compound, space group, theory, remark, result
tetragonal CaPuCo3B6Rh3C7, I-4, ML-r2SCAN, -, shear modulus 94 GPa
P2/c ZnWO4(111) on Pnma Nb2C(100), -, ML-r²SCAN+rVV10, this method failed a lab check, work of separation 2.9 J/m²
Pa-3 MgTe2(100) on R-3m RbTbS2(10-11), -, ML-r²SCAN+rVV10, this method failed a lab check, work of separation 0.4 J/m²
C18H16O4Te2, P-1, ML-r²SCAN+rVV10, -, electron effective mass 3 electron masses
"Hg0.4375Cd0.5625S0.8125Te0.1875/In0.1875Al0.8125As0.8125Sb0.1875 heterostructure, strained to InP (110)", -, ML-HSE06 + SOC, this method failed a lab check, electron barrier from the first layer into the second 1.3 eV
orthorhombic InSbS3 (001)/rhombohedral Sr3V2O8 (0001), -, ML-r²SCAN+rVV10 with HSE06 band edges, -, valence offset (film less substrate) -0.4 eV
orthorhombic Ca2ZnSb2, Cmc21, ML-r²SCAN+rVV10, -, electron effective mass 0.3 electron masses
amorphous N82Si18 oxynitride with 22% N, -, ML-r²SCAN+rVV10, a learned potential made the glass, density 3.0 g/cm³